Estimated by a model fitted to DFT

ML-HSE06 gives diffusing W interstitials with charge +2 in TiO2 in I41/amd (anatase) a long-range migration barrier of 1.83 eV.